## non-crystalline Lu0.39W0.32Zn0.29O1.835
ML-r2SCAN+rVV10 results
remark: a learned potential made the glass
mass density (ρ): 7.33 g cm⁻³

## MgIr2S4 in Fd-3m, No. 227, substitutional niobium impurity at the iridium site
ML-HSE06 results
remark: further charges may be stable
(+1/0) thermodynamic transition level above the valence band edge: 0.96 eV

## (100) In2GeS3 surface in P-1, No. 2, from the bulk band edges
ML-HSE06 results
VBM depth below vacuum: 4.95 eV

## amorphous P0.7Ta0.3O1.8 on 4H-SiC
ML-r2SCAN with hybrid band edges results
remark: a learned potential made the glass; this method failed a lab check
conduction band offset (P0.7Ta0.3O1.8 relative to 4H-SiC): 2.50 eV

## non-crystalline Ge0.73Nb0.27O2.135
ML-r²SCAN results
remark: a learned potential made the glass
static dielectric constant ε_0: 8.2

## B2SeS in P3m1, Se on B's site
ML-HSE06 results
remark: further charges may be stable
acceptor ionization energy (0/−1): 1.29 eV

## a-Co0.48Mo0.28B0.24
ML-r²SCAN results
remark: a learned potential made the glass
mass density (ρ): 8.84 g cm⁻³

## Co3Fe3(SbO4)4 in P1, No. 1
ML-r2SCAN+U and HSE06 results
ε_inf: 4.43

## Ta4RuC2 in Cmcm, No. 63, ruthenium vacancy hopping, path: the easiest
ML-r2SCAN on a learned potential's paths results
E_mig: 3.06 eV

## BaLa8Ag2Ir2 in C2/m, No. 12
ML-r²SCAN results
formation enthalpy: -0.36 eV/atom

## non-crystalline Si0.43Zr0.34B0.23O1.885
ML-r2SCAN+rVV10 results
remark: a learned potential made the glass
Young's modulus: 69 GPa

## monolayer PtSe2 on Ag(110)
ML-r2SCAN+rVV10 results
work of separation without relaxation: 0.93 J/m^2

## Al2Tl2OsNO2 in Amm2, No. 38
ML-r²SCAN results
shear modulus of elasticity: 39.3 GPa

## Nb2Au3 in P-3m1, No. 164, Au_i diffusion, path: the easiest
ML-r2SCAN on a learned potential's paths results
E_mig: 0.21 eV

## non-crystalline Si0.56Mg0.38Sr0.06O1.56
ML-r²SCAN results
remark: a learned potential made the glass
predicted bandgap energy with band tails included: 4.33 eV

## Ag2PO3F in C2/c, C on O's site
ML-HSE06 results
remark: further charges may be stable
(+1/0) thermodynamic transition level above the valence band edge: 0.55 eV

## Ca2(SO4)S in Pbcm, No. 57
ML-r²SCAN results
m_h*: 1.72 m0

## C9H13ClN2O2 in P-1
ML-r2SCAN+rVV10 results
m_h*: 7.6 m0

## (100) BaRa4CaC4O12F4 surface in Cmcm, No. 63, from the bulk band edges
ML-r²SCAN results
VBM depth below vacuum: 5.33 eV

## I4/mcm Hf2Ge(112) on F-43m ZnTe(110)
ML-r2SCAN+rVV10 results
remark: this method failed a lab check
work per unit area to separate the interface into two free surfaces: 1.69 J/m^2

## TlInSe2(110) covered by Cu2CdSnS4(103)
ML-r2SCAN+rVV10 results
remark: this method failed a lab check
work per unit area to separate the interface into two free surfaces: 0.44 J/m^2

## bilayer TaMn2S2
ML-r2SCAN+rVV10 results
remark: this method failed a lab check
energy per unit area required to separate the layers: 0.385 J/m^2

## Mn2CrSbO6 in P-1, No. 2
ML-r²SCAN results
m_h*: 6.8 m0

## ZnSe0.8125Te0.1875/GaAs0.5625Sb0.4375 on AlSb(001)
ML-HSE06+SOC results
remark: this method failed a lab check
barrier height for holes going from ZnSe0.8125Te0.1875 to GaAs0.5625Sb0.4375: -0.83 eV